Machine-learning estimates, not calculations

ML-estimated r2SCAN+rVV10 predicts that RuAl2(001) covered by ZrOS(100) has a work of separation of 1.81 J/m².
ML-estimated r2SCAN+rVV10 gives the interface between Mo(110) and anti-anatase-type Mo2N(100) (remark: this method has passed no lab check, and failed one on pairs that react) a work of separation of 4.44 J/m².
ML-estimated r2SCAN+rVV10 gives InN(0001)B covered by Nb(110) (remark: this method failed a lab check: work of separation) a work of separation of 4.72 J/m².
ML-estimated r2SCAN+rVV10 predicts that MgTe2(110) covered by Ni3Sn4(20-1) (remark: this method failed a lab check: work of separation) has a work of separation of 1.41 J/m².
ML-estimated r2SCAN+rVV10 gives P4/nmm CuMnAs(100) on P-3m1 SrZn2As2(0001) (remark: this method failed a lab check: work of separation) a work of separation of 1.35 J/m².
ML-estimated r2SCAN+rVV10 predicts that Ca(111) on Ta2C(01−11) (anti-CdI2 structure) (remark: this method has passed no lab check, and failed one on pairs that react) has a work of separation of 2.02 J/m².
ML-estimated r2SCAN+rVV10 predicts that Cmce BaB2Se6(001) on Pbam Bi2Al4O9(010) has a work of separation of 0.21 J/m².
ML-estimated r2SCAN+rVV10 predicts that CaSe(100) covered by PtAs2(100) has a work of separation of 0.58 J/m².
ML-estimated r2SCAN+rVV10 gives YSe(100) covered by PdCoO2(01-15) a work of separation of 2.81 J/m².
ML-estimated r2SCAN+rVV10 predicts that MgGeN2(010) covered by CuGaS2(110) has a work of separation of 0.9 J/m².
ML-estimated r2SCAN+rVV10 predicts that Be(0001) covered by V3B2(100) has a work of separation of 4.47 J/m².
ML-estimated r2SCAN+rVV10 predicts that LaSeF(10-10) covered by Ge(110) has a work of separation of 0.53 J/m².